ML-r2SCAN+rVV10 gives Sb4Te7P2Pt4S7 (Pnma) an E_f of -0.30 eV per atom.

ML-r2SCAN+rVV10 gives amorphous Y-B-O (cation ratio Y:B = 64:36) (remark: a learned potential made the glass) an E_form of -3.47 eV per atom.

ML-HSE06 hybrid DFT gives N53S (R3m) an estimated bandgap energy of 1.47 eV.

ML-r2SCAN+rVV10 gives TlF(100) [Pbcm] on top of B6As(10-11) [R-3m] (remark: this method failed a lab check) a work per unit area to separate the interface into two free surfaces of 0.46 J/m2.

ML-HSE06 hybrid DFT gives NdGd2H6Br3O6 (P2_1/m) (remark: 4f levels left out) an estimated bandgap energy of 5.63 eV.

ML-r2SCAN+rVV10 gives C10H8FNO2S (P-1) a m_e* of 6.8 m₀.

ML-r2SCAN meta-GGA gives a single chromium impurity atom in Ti (P6_3/mmc) a dissolution energy from the elemental solute of 0.58 eV.

ML-DD-RSH-CAM predicts that v_Tl in CsTlZrF6 (P312) (remark: further charges may be stable) has a (+1/0) charge transition level above the VBM of 2.29 eV.

ML-r2SCAN with HSE06 band edges predicts that Y2Au on 6H-SiC(000-1) (remark: this method failed a lab check) has an E_c − E_F at the interface of 1.66 eV.

ML-r2SCAN+rVV10 with HSE06 band edges gives P on Cr's site in YMgCrSe4 (Imma) (remark: further charges may be stable) a (0/-1) charge transition level above the VBM of 1.64 eV.

ML-HSE06+D3 gives Cu3CoO4 (I-42m) an estimated bandgap energy of 0.89 eV.

ML-HSE06 hybrid DFT gives RbCa2CdAs5 (Ama2) an estimated bandgap energy of 1.10 eV.